According to ML-HSE06, amorphous Se65Ge4Sb31 (remark: a learned potential made the glass) has a predicted E<sub>g</sub> excluding tail states of 1.61 eV.
At the ML-r²SCAN+rVV10 level, SnMo2O7 (P21/c) shows a modulus of rigidity of 42.6 GPa.